## crystalline Ru3Zr on amorphous HfO2, with 4.5 O/nm² at the interface
ML-r2SCAN results
remark: a learned potential made the glass; this method failed a lab check
effective work function: 4.4 eV

## AlIn on amorphous Al2O3, with 2 O/nm² at the interface
ML-r2SCAN results
remark: a learned potential made the glass; this method failed a lab check
effective work function: 3.8 eV

## Sr3Sb on amorphous SiO2
ML-r2SCAN results
remark: a learned potential made the glass; this method failed a lab check
effective work function: 2.8 eV

## crystalline MoZrC2 on amorphous Al2O3
ML-r2SCAN results
remark: a learned potential made the glass; this method failed a lab check
effective work function: 4.0 eV

## Rh3Si on amorphous ZrO2
ML-r2SCAN results
remark: a learned potential made the glass; this method failed a lab check
effective work function: 4.6 eV

## crystalline Mo3TiN4 on amorphous SiO2
ML-r2SCAN results
remark: a learned potential made the glass; this method failed a lab check
effective work function: 3.7 eV

## AlOs on amorphous Al2O3, with 4.5 O/nm² at the interface
ML-r2SCAN results
remark: a learned potential made the glass; this method failed a lab check
effective work function: 4.4 eV

## Zr3Nb on amorphous ZrO2
ML-r2SCAN results
remark: a learned potential made the glass; this method failed a lab check
effective work function: 3.7 eV

## largely disordered Cu3Ba on amorphous ZrO2
ML-r2SCAN results
remark: a learned potential made the glass; this method failed a lab check
effective work function: 3.5 eV

## Ti3Mo on amorphous HfSiO4
ML-r2SCAN results
remark: a learned potential made the glass; this method failed a lab check
effective work function: 4.0 eV

## crystalline Al3Co on amorphous ZrO2 with 7 O/nm² between them
ML-r2SCAN results
remark: a learned potential made the glass; this method failed a lab check
effective work function: 3.5 eV

## Tl3Ru on amorphous ZrO2
ML-r2SCAN results
remark: a learned potential made the glass; this method failed a lab check
effective work function: 3.9 eV

## PbNi on amorphous SiO2
ML-r2SCAN results
remark: a learned potential made the glass; this method failed a lab check
effective work function: 4.0 eV

## largely disordered CaMo on amorphous HfO2 with 4.5 O/nm² between them
ML-r2SCAN results
remark: a learned potential made the glass; this method failed a lab check
effective work function: 3.4 eV

## Ti3Pd on amorphous Al2O3
ML-r2SCAN results
remark: a learned potential made the glass; this method failed a lab check
effective work function: 3.8 eV

## Ni3Ir on amorphous HfSiO4
ML-r2SCAN results
remark: a learned potential made the glass; this method failed a lab check
effective work function: 4.6 eV

## CoPd on amorphous ZrO2
ML-r2SCAN results
remark: a learned potential made the glass; this method failed a lab check
effective work function: 4.7 eV

## AlAg on amorphous ZrO2
ML-r2SCAN results
remark: a learned potential made the glass; this method failed a lab check
effective work function: 3.7 eV

## Pt3Re on amorphous ZrO2 with 4.5 O/nm² between them
ML-r2SCAN results
remark: a learned potential made the glass; this method failed a lab check
effective work function: 5.4 eV

## AlNi on amorphous Al2O3 with 7 O/nm² between them
ML-r2SCAN results
remark: a learned potential made the glass; this method failed a lab check
effective work function: 4.3 eV

## Ir3Pt on amorphous HfSiO4
ML-r2SCAN results
remark: a learned potential made the glass; this method failed a lab check
effective work function: 5.3 eV

## crystalline AlV on amorphous Al2O3
ML-r2SCAN results
remark: a learned potential made the glass; this method failed a lab check
effective work function: 3.8 eV

## NiSi3 on amorphous HfO2, with 2 O/nm² at the interface
ML-r2SCAN results
remark: a learned potential made the glass; this method failed a lab check
effective work function: 3.9 eV

## Zr3Ni on amorphous HfO2 with 2 O/nm² between them
ML-r2SCAN results
remark: a learned potential made the glass; this method failed a lab check
effective work function: 3.6 eV